A fitted model's guesses for real and hypothetical materials (not simulated directly):

ML-r2SCAN predicts that Sr2Pd4Ga3Al (P-4m2) has a Drude plasma energy (maximum over directions) of 5.3 eV.
ML-r2SCAN predicts that Ga₆Ir₄Pt₅Rh₅ (P1) has a Drude plasma energy (maximum over directions) of 3.2 eV.
ML-r2SCAN gives FeMn₃Y₂ (R3̄m) a Drude plasma energy (maximum over directions) of 2.4 eV.
ML-r2SCAN predicts that Zr3Ni8Ge (Pm) has a Drude plasma energy (maximum over directions) of 2.5 eV.
ML-r2SCAN gives Hf₂NiSc₃ (P4/mmm) a Drude plasma energy (maximum over directions) of 4.0 eV.
ML-r2SCAN predicts that Pd₅Rh (Cmmm) has a Drude plasma energy (maximum over directions) of 6.3 eV.
ML-r2SCAN gives MgCo2Ir3 (P4/mmm) a Drude plasma energy (maximum over directions) of 6.1 eV.
ML-r2SCAN gives GaHf₄Se (Pmc2₁) a Drude plasma energy (maximum over directions) of 3.8 eV.